Machine-learning estimates, not calculations

Task: estimate the surrogate DFT-HSE06 result for a Ti substitutional on Mo neighboring a Sn substitutional on Mo in 2H-molybdenum disulphide.
Answer: binding energy (energy cost of separating the pair) for Sn$_\text{Mo}^{0}$ + Ti$_\text{Mo}^{0}$ → (Sn$_\text{Mo}$-Ti$_\text{Mo}$)$^{0}$ 0.09 eV

Q: What does ML-estimated DFT-HSE06 give for a Sc substitutional on La neighboring a B substitutional on La in rhombohedral LAO (R$\bar{3}$c) (remark: shallow levels aren't counted)?
A: The (+3/+2) CTL above the VBM is 0.23 eV.

Task: estimate the ML-DFT-HSE06 result for Be on Zr's site next to Se on O's site in monoclinic ZrO2 (P21/c).
Answer: binding energy (energy cost of separating the pair) for neutral defects 3.47 eV

Q: What does ML-estimated DFT-HSE06 give for a single vacancy neighboring substitutional Bi in germanium-I?
A: The binding energy (energy cost of separating the pair) for Bi$_\text{Ge}^{+1}$ + Vac$_\text{Ge}^{-2}$ → (Bi$_\text{Ge}$-Vac$_\text{Ge}$)$^{-1}$ is 1.48 eV.

Task: estimate the surrogate DFT-r2SCAN result for vacancy-assisted diffusion of substitutional Sb on In sites in bixbyite indium(III) oxide (q=-1).
Answer: migration barrier 2.49 eV

Q: What does ML-predicted DFT-HSE06 give for a S substitutional on O neighboring a S substitutional on O in A-lanthana?
A: The binding energy (energy cost of separating the pair) for S$_\text{O}^{+2}$ + S$_\text{O}^{+2}$ → (S$_\text{O}$-S$_\text{O}$)$^{+4}$ is 0.98 eV.

Task: estimate the ML-DFT-HSE06 result for the Mn interstitial neighboring a C substitutional on O in ceria (cerium dioxide) (Fm$\bar{3}$m).
Answer: binding energy (energy cost of separating the pair) for neutral defects 1.95 eV

Task: estimate the ML-predicted DFT-HSE06 result for Ca on Sn's site next to Mg on Sn's site in rutile SnO2 (P42/mnm) (remark: shallow levels aren't counted).
Answer: (-2/-3) CTL below the CBM 0.75 eV